{"formula": "Rb3GdSi2O7", "sg": "P63/mmc", "xc": "ML-r²SCAN, averaged at 300 K, over all directions", "mean hole mass [mₑ]": 2.9}
{"formula": "Li4SrMgO6", "sg": "C2", "xc": "ML-r²SCAN+U", "hole mass [m_e]": 3.0}
{"formula": "monoclinic Ce(AsO₄)Br", "sg": "C2/m", "xc": "ML-r2SCAN", "hole mass [m_e]": 1.5}
{"formula": "orthorhombic Ba₄Lu₆O₁₃", "sg": "Iba2", "xc": "ML-r2SCAN", "hole mass [m_e]": 1.4}
{"formula": "orthorhombic Cs₂Li₂CeP₄S₈", "sg": "Imma", "xc": "ML-r²SCAN+rVV10", "hole mass [m_e]": 8}
{"formula": "monoclinic C₁₈H₁₅Br₂NO₂", "sg": "Pc", "xc": "ML-r²SCAN+rVV10", "hole mass [m_e]": 8}
{"formula": "cubic KBaCl₃", "sg": "Pm-3m", "xc": "ML-r²SCAN+U", "hole mass [m_e]": 2.1}
{"formula": "monoclinic CdNiPuO₆", "sg": "C2/c", "xc": "ML-r²SCAN+U", "hole mass [m_e]": 6}
{"formula": "orthorhombic Cs₈Sb₂Se", "sg": "Immm", "xc": "ML-r²SCAN+rVV10", "hole mass [m_e]": 1.6}
{"formula": "triclinic C₂₆H₂₀Eu₂N₄O₁₈", "sg": "P-1", "xc": "ML-r²SCAN+rVV10", "hole mass [m_e]": 13}
{"formula": "monoclinic MnSc₂CrO₆", "sg": "P2₁/c", "xc": "ML-r²SCAN+U", "hole mass [m_e]": 4}
{"formula": "monoclinic ZrSe₂O₈", "sg": "C2/c", "xc": "ML-r²SCAN, averaged at 300 K, over all directions", "mean hole mass [mₑ]": 6}
{"formula": "orthorhombic BaCa₆Bi₂SiO₆", "sg": "Cmcm", "xc": "ML-r2SCAN", "hole mass [m_e]": 0.5}
{"formula": "Gd3NpO4Br4", "sg": "Amm2", "xc": "ML-r2SCAN", "hole mass [m_e]": 24}
{"formula": "monoclinic C₉H₁₈ClNO₂", "sg": "P2₁", "xc": "ML-r²SCAN+rVV10", "hole mass [m_e]": 13}
{"formula": "monoclinic Y₂CuSi₄O₁₂", "sg": "C2", "xc": "ML-r2SCAN", "hole mass [m_e]": 14}
{"formula": "monoclinic KLi₃Cu₂I₈", "sg": "C2/c", "xc": "ML-r2SCAN", "hole mass [m_e]": 1.9}
{"formula": "orthorhombic KAgSnTe₂", "sg": "Pnma", "xc": "ML-r²SCAN+rVV10", "hole mass [m_e]": 0.7}
{"formula": "trigonal NaLiSiF₆", "sg": "P312", "xc": "ML-r2SCAN", "hole mass [m_e]": 23}
{"formula": "tetragonal NaRb₂ReO₄", "sg": "I-4m2", "xc": "ML-r2SCAN", "hole mass [m_e]": 8}
{"formula": "cubic Ra₂ScAmO₆", "sg": "Fm-3m", "xc": "ML-r2SCAN", "hole mass [m_e]": 4}
{"formula": "monoclinic BaGa₂Cl₈", "sg": "P2/c", "xc": "ML-r²SCAN+rVV10", "hole mass [m_e]": 6}
{"formula": "orthorhombic CaAgBiS₃", "sg": "Cmcm", "xc": "ML-r²SCAN+rVV10", "hole mass [m_e]": 1.1}
{"formula": "NaY(SiO3)Cl2", "sg": "Pnma", "xc": "ML-r2SCAN", "hole mass [m_e]": 5}
{"formula": "orthorhombic Ra₂PbCrO₆", "sg": "Amm2", "xc": "ML-r²SCAN, averaged at 300 K, over all directions", "mean hole mass [mₑ]": 3}
{"formula": "tetragonal Cs₃ErF₆", "sg": "I4/m", "xc": "ML-r2SCAN", "hole mass [m_e]": 10}
{"formula": "monoclinic Cs₂CeLi₂Te₄", "sg": "C2/m", "xc": "ML-r²SCAN+rVV10", "hole mass [m_e]": 1.5}
{"formula": "monoclinic B₃H₁₀NO₃P", "sg": "P2₁", "xc": "ML-r²SCAN+rVV10", "hole mass [m_e]": 9}
{"formula": "triclinic C₁₄H₁₃NO₃S", "sg": "P-1", "xc": "ML-r²SCAN+rVV10", "hole mass [m_e]": 10}
{"formula": "hexagonal TiMnAsPO₇", "sg": "P6₃/mmc", "xc": "ML-r²SCAN+U", "hole mass [m_e]": 4}
{"formula": "BaHf15O31", "sg": "P1", "xc": "ML-r2SCAN", "hole mass [m_e]": 5}
{"formula": "triclinic PuPO₃", "sg": "P-1", "xc": "ML-r²SCAN+U", "hole mass [m_e]": 17}